Machine-learning estimates, not calculations

formula	functional	remark	work of separation [J/m²]
F-43m YNiBi(110)/F-43m Li2AgSb(110) interface	estimated r²SCAN+rVV10	-	1.91
Fm-3m LaH2(111)/Cmcm NbB(010) interface	estimated r²SCAN+rVV10	-	2.57
Fm-3m Co2MnAl(100)/Pbam Ru5Si3(100) interface	estimated r²SCAN+rVV10	-	4.65
Mo(110)/ruthenium diboride-structured RuB2(110) stack	estimated r²SCAN+rVV10	this method has passed no lab check, and failed one on pairs that react	5.01
Fm-3m Al(110) on P63/m PrBr3(10-11)	estimated r²SCAN+rVV10	this method failed a lab check: work of separation	0.34
Pm-3m AuZn(111) on I4/mmm TiAl3(001)	estimated r²SCAN+rVV10	-	2.94
Pm-3n Nb3Sn(110)/Fm-3m La(110) interface	estimated r²SCAN+rVV10	-	3.01
Pnma Ir3Si4(100)/P21/m Pt6Si5(001) interface	estimated r²SCAN+rVV10	-	3.09